Estimates from a network trained on simulations for possibly hypothetical materials (not calculations):

BaWO4 [Pbca], neutral Ba vacancy, Ba-rich by ML-r²SCAN => formation energy 10.76 eV
Cu2ZnHfTe3Se [Cm], at 300 K by ML-r²SCAN => lattice contribution to thermal conductivity in the isotopically pure limit 3.5 W/(m K)
largely disordered AlHf/a-ZrO2 interface by ML-r²SCAN (remark: a learned potential made the glass; this method failed a lab check) => EWF 3.66 eV
β-Ga1.75In0.25O3–β-Al0.75In0.5Ga0.75O3 heterointerface, coherently strained to (010)-oriented β-Al0.5Ga1.5O3 by an ML model of a dielectric-dependent hybrid+SOC (remark: this method failed a lab check) => valence band step from β-Al0.75In0.5Ga0.75O3 to β-In0.25Ga1.75O3 -0.09 eV
trigonal AcMg2TaN4(0001) slab [P-31c, trigonal], from the bulk band edges by ML-HSE => valence band maximum below the vacuum level 3.04 eV
Cu with Sr in solid solution (400 K) by ML-r²SCAN => GB segregation free energy -2.00 eV
monoclinic InAlTe3 [Cc, monoclinic], Sn_In, in the growth regime where the defect forms most readily by ML-r²SCAN+rVV10 with HSE06 band edges (remark: further charges may be stable) => defect formation energy at mid-gap 0.74 eV
tetragonal InBiSb2 [P-4m2, tetragonal] by ML-r²SCAN+rVV10 => predicted band gap 0.00 eV
Au2Bi/Ge (110) by ML-r²SCAN => interfacial energy γ 0.45 J m⁻²
orthorhombic Hf2ZrPtCu2Ga3 [Amm2, orthorhombic] by ML-r²SCAN => formation energy -0.66 eV per atom
triclinic C13H13IO4S [P-1, triclinic], 300 K by ML-r²SCAN => lattice contribution to thermal conductivity in the isotopically pure limit 1.27 W/(m K)
triclinic LiMn11Bi11N32(CuN4) [P1, triclinic] by ML-HSE => predicted band gap 0.35 eV